Approximate values from a learned model for possibly hypothetical materials (not simulated directly):

Formula	Symmetry	Case	Method	Remark	Result
Na(110)/V-terminated V$_{3}$Si(111) interface	-	-	ML-r2SCAN+rVV10	this method failed a lab check	work of separation 1.28 J/m²
bcc W(110)/orthorhombic ScAlN$_{2}$(110) [wurtzite (10-10)]	-	-	ML-r2SCAN+rVV10 with HSE06 band edges	this method failed a lab check	electron barrier 1.58 eV
rhombohedral Fr$_{4}$Li$_{2}$Eu$_{2}$I$_{9}$Br$_{3}$	No. 160	-	ML-r2SCAN+rVV10	-	plasma frequency 0.44 eV
orthorhombic LiB$_{3}$O$_{5}$(100) deposited on rhombohedral B$_{6}$P(01$\bar{1}$2)	-	-	ML-r2SCAN+rVV10 with HSE06 band edges	-	valence offset (film less substrate) -3.57 eV
Pt$_{3}$Sn(111)/Ta$_{3}$N$_{5}$(110) interface	-	-	ML-r2SCAN+rVV10 with HSE06 band edges	-	electron barrier 0.72 eV
tetragonal InGaAs$_{2}$(112) [zincblende (110)]/cubic BAs(111)B stack	-	-	ML-r2SCAN+rVV10	this method failed a lab check	work of separation 1.26 J/m²
WC-type ZrTe(10$\bar{1}$1)/4H SiC(10$\bar{1}$0)	-	-	ML-r2SCAN+rVV10 with HSE06 band edges	this method failed a lab check	electron barrier 1.54 eV
Sc5ZrAl3	P63/mcm	-	ML-r²SCAN	-	predicted band gap 0.00 eV
hexagonal K$_{3}$LiCe$_{2}$O$_{6}$	No. 185	-	ML-r²SCAN	-	predicted band gap 2.60 eV
tetragonal SrRuGa	No. 129	-	ML-r²SCAN	-	predicted band gap 0.00 eV
trigonal Cu$_{3}$WSe$_{5}$	No. 147	-	ML-r2SCAN+rVV10	-	shear modulus 18.4 GPa
Na2HfMg3Te2S4	P-1	(110) surface, from the bulk band edges	ML-HSE06	-	ionization energy 5.08 eV
amorphous Y$_{0.56}$Ta$_{0.3}$Si$_{0.07}$Sc$_{0.07}$O$_{1.835}$	-	-	an ML model of a learned potential	-	density 5.82 g/cm³
rhombohedral CsDySe$_{2}$	No. 166	$\mathrm{Va_{Dy}}$ migration, ion charge: 2, path: the easiest	ML-r2SCAN on a learned potential's paths	-	migration barrier 1.87 eV
trigonal SrTlRuO$_{6}$	No. 149	-	ML-r²SCAN	-	formation energy -1.32 eV/atom
amorphous Zn64Sn32Ga4 oxide	-	-	ML-r²SCAN	a learned potential made the glass	static dielectric constant 14.2